{"formula": "Ca3Cd2Al9", "sg": "#71", "xc": "ML-r²SCAN", "predicted energy band gap [eV]": 0.00}
{"formula": "Cu2MnGeO4", "sg": "#82", "xc": "ML-r²SCAN", "predicted energy band gap [eV]": 0.03}
{"formula": "Na2AgPS4", "sg": "I-4", "xc": "ML-r2SCAN+rVV10", "predicted energy band gap [eV]": 2.59}
{"formula": "KCu6SiTe2", "sg": "I4/mmm", "xc": "ML-r2SCAN+rVV10", "predicted energy band gap [eV]": 0.00}
{"formula": "Hf3MoN4", "sg": "#166", "xc": "ML-r²SCAN", "predicted energy band gap [eV]": 0.00}
{"formula": "BaGaBi", "sg": "P-6m2", "xc": "ML-r²SCAN", "predicted energy band gap [eV]": 0.00}
{"formula": "AuSnAs", "sg": "#6", "xc": "ML-r²SCAN", "predicted energy band gap [eV]": 0.00}
{"formula": "ScMnAsN", "sg": "I41/a", "xc": "ML-DFT-LDA", "predicted energy band gap [eV]": 0.00}
{"formula": "Ba2Ca3Zn2Sn", "sg": "#221", "xc": "ML-r²SCAN", "predicted energy band gap [eV]": 0.00}
{"formula": "Mg5BeN4", "sg": "Pmmn", "xc": "ML-r²SCAN", "predicted energy band gap [eV]": 1.94}
{"formula": "YHoFe13W13", "sg": "#226", "xc": "ML-r²SCAN", "remark": "4f levels left out", "predicted energy band gap [eV]": 0.00}
{"formula": "Na3Li3Ga2F12", "sg": "Ia-3d", "xc": "ML-r²SCAN", "predicted energy band gap [eV]": 7.30}